Learned estimates of DFT results for possibly hypothetical materials (not calculations):

SrP₇ (strontium phosphide) [P2₁/c, no. 14] | ML-r2SCAN meta-GGA | electronic contribution to the dielectric constant from r2SCAN 9.2
Sc2Au4SF14 [Cmmm] | ML-r2SCAN meta-GGA | hole effective mass 2.34 m0
Ag₂PtTe₆ (silver platinum telluride) [P4₂/mbc, no. 135] | ML-HSE06 hybrid DFT | estimated energy band gap 0.00 eV
monolayer MoS2 on TiC(100) | ML-r²SCAN+rVV10 | unrelaxed W_sep 0.47 J/m^2
Sn(100) on TaB(111) (CrB structure) | ML-r²SCAN+rVV10 (remark: this method failed a lab check) | interfacial work of separation 2.26 J/m^2
Sc in Au at 400 K | ML-r2SCAN meta-GGA | grain boundary segregation free energy -0.20 eV
AuCu/CdS(0001) interface | ML-r2SCAN meta-GGA | γ_int 0.69 J/m^2
interface of Ga₀.₁₈₇₅Al₀.₈₁₂₅P with AlP on a (001) Al₀.₅₆₂₅Ga₀.₄₃₇₅P substrate | ML-HSE06+SOC (remark: this method failed a lab check) | valence band discontinuity ΔE_v (positive if higher in Al₀.₈₁₂₅Ga₀.₁₈₇₅P) 0.11 eV
Mg₂La/6H-SiC(0001) interface | ML-r2SCAN meta-GGA | γ_int 1.15 J/m^2
Lu(101̄0) [P6₃/mmc] deposited on CuBSe₂(110) [I4̄2d] | ML-r²SCAN+rVV10 (remark: this method failed a lab check) | interfacial work of separation 2.50 J/m^2
interface of Ga₀.₆₂₅In₀.₃₇₅As with Ga₀.₅₆₂₅In₀.₄₃₇₅As on a (001) GaAs substrate | ML-HSE06+SOC (remark: this method failed a lab check) | valence band discontinuity ΔE_v (positive if higher in In₀.₃₇₅Ga₀.₆₂₅As) -0.01 eV
NaSbO2F2 [P21] | ML-r²SCAN+rVV10 | ΔH_f -2.23 eV per atom
PtAlGe (platinum aluminum germanide) [Fd3̄m, no. 227] | ML-r2SCAN meta-GGA | ΔH_f -0.69 eV per atom
Ta₂C(0001) [P3̄m1] deposited on MnPd(110) [P4/mmm] | ML-r²SCAN+rVV10 (remark: this method failed a lab check) | interfacial work of separation 4.22 J/m^2
YCuSe₂ (yttrium copper selenide) [P4/nmm, no. 129], (112) slab | an ML model of the study of adsorption in HSE06+D4 (starting from r²SCAN's structures) | ΔE_H* (HSE06+D4) 0.81 eV
Mn₃Nb₂Co₃Si₂ (manganese niobium cobalt silicide) [R3̄m, no. 166] | ML-r2SCAN meta-GGA | plasma energy 1.99 eV